Surrogate-model predictions

Q: What does surrogate r2SCAN+rVV10 give for Pm-3m TbZn(100) on top of F-43m ZnS(100) (remark: this method failed a lab check: work of separation)?
A: The work of separation is 2.8 J/m².

Task: estimate the surrogate r2SCAN+rVV10 result for P6_3/mmc Ti2AlN(0001) on top of P4/mbm YB4(100).
Answer: work of separation 3 J/m²

Q: What does surrogate r2SCAN+rVV10 give for Fm-3m Fe3Al(100) on Pnma CaSnO3(010) (remark: this method failed a lab check: work of separation)?
A: The work of separation is 2.7 J/m².

Q: What does surrogate r2SCAN+rVV10 give for Pm-3m Cu3Au(100) on top of Fm-3m HfO2(110) (remark: this method failed a lab check: work of separation)?
A: The work of separation is 1.4 J/m².

Q: What does surrogate r2SCAN+rVV10 give for P4/nmm CaHCl(001) on P4/nmm LaOCl(001)?
A: The work of separation is 0.2 J/m².

Task: estimate the surrogate r2SCAN+rVV10 result for Fm-3m Li3Sb(110) on top of Pna2_1 BeSiN2(010).
Answer: work of separation 1.3 J/m²

Task: estimate the surrogate r2SCAN+rVV10 result for P6/mmm YSi2(11-20) on top of P6_3/mmc Ti2InN(0001).
Answer: work of separation 3.2 J/m²

Task: estimate the surrogate r2SCAN+rVV10 result for P2_12_12 Pd7Se4(010) on top of P6_3/mmc SrAgP(10-10) (remark: this method failed a lab check: work of separation).
Answer: work of separation 1.5 J/m²

Task: estimate the surrogate r2SCAN+rVV10 result for I4/mmm SrGa4(101) on top of R-3 ZnSnF6(01-12) (remark: this method failed a lab check: work of separation).
Answer: work of separation 1.4 J/m²

Task: estimate the surrogate r2SCAN+rVV10 result for Pnma Cr3C2(001) on top of R-3c NaNO3(10-14) (remark: this method failed a lab check: work of separation).
Answer: work of separation 1.8 J/m²

Task: estimate the surrogate r2SCAN+rVV10 result for P63/mmc RhTe(10-10) on P4/mmm MnPd(101).
Answer: work of separation 2.1 J/m²

Task: estimate the surrogate r2SCAN+rVV10 result for Pm-3m YAg(110) on R-3 MnTiO3(01-12) (remark: this method failed a lab check: work of separation).
Answer: work of separation 2.2 J/m²

Task: estimate the surrogate r2SCAN+rVV10 result for I4/mmm Ba2SnO4(001) on top of F-43m BeSe(100).
Answer: work of separation 1.2 J/m²

Task: estimate the surrogate r2SCAN+rVV10 result for Fm-3m Ag(110) on top of Pnma Sr2Sn(001) (remark: this method failed a lab check: work of separation).
Answer: work of separation 1.4 J/m²

Q: What does surrogate r2SCAN+rVV10 give for P6/mmm MgB2(0001) on top of P6_3/mmc Be(10-11)?
A: The work of separation is 4.4 J/m².

Task: estimate the surrogate r2SCAN+rVV10 result for Pbca PdSe2(001) on top of C222_1 BaNb2O6(001).
Answer: work of separation 0.3 J/m²

Q: What does surrogate r2SCAN+rVV10 give for C2/c V2Se9(110) on top of P6_3/mmc AgAlO2(10-10)?
A: The work of separation is 0.4 J/m².

Q: What does surrogate r2SCAN+rVV10 give for R-3m Bi(0001) on top of P6_3/mmc CuS(0001)?
A: The work of separation is 0.7 J/m².

Task: estimate the surrogate r2SCAN+rVV10 result for P4/mmm MnIr(112) on top of I-4 Ni3P(110).
Answer: work of separation 3.4 J/m²

Task: estimate the surrogate r2SCAN+rVV10 result for P-3m1 ZrTe2(0001) on top of I4_1/amd YPO4(100) (remark: this method failed a lab check: work of separation).
Answer: work of separation 0.3 J/m²

Q: What does surrogate r2SCAN+rVV10 give for I41/amd MoB(001) on Fm-3m Cu(100)?
A: The work of separation is 3.9 J/m².

Q: What does surrogate r2SCAN+rVV10 give for Pm-3m NbO(100) on top of P4/nmm LaOF(100) (remark: this method failed a lab check: work of separation)?
A: The work of separation is 1.3 J/m².

Q: What does surrogate r2SCAN+rVV10 give for La(111)/Y2Si2O7(110) (remark: this method failed a lab check: a work of adhesion's change between two substrates)?
A: The work of separation is 1.2 J/m².

Q: What does surrogate r2SCAN+rVV10 give for Cu(001)/Ta-terminated Ta2B(001) (remark: this method has passed no lab check, and failed one on pairs that react)?
A: The work of separation is 4.3 J/m².